SrDy2O4 (space group Pnma) was studied in ML-r²SCAN0, where its static permittivity equals 17.4. Within ML-r²SCAN+U, with HSE06's ε∞, FeTaO4 (iron(III) tantalate) (space group Pmmn) is found to have a static permittivity of 49.1. Ba4NbO8Rh (space group Cmmm) was studied in ML-r2SCAN, where its static permittivity equals 19.4. Within ML-r²SCAN+U and HSE06, double perovskite Ca2MnO6W is found to have a static permittivity of 24.2. BaNa6Si4Te11 (space group P1) was studied in ML-r2SCAN, where its static permittivity equals 11.2. O9Ti4Zn (space group P4/n) was studied in ML-r2SCAN, where its static permittivity equals 17.7. Au2Ba5O8 (space group I4/mmm) was studied in ML-r²SCAN and HSE06, where its static permittivity equals 16.5. Within ML-r²SCANh, AlTa2O6 (space group Cmmm) is found to have a static permittivity of 28.8.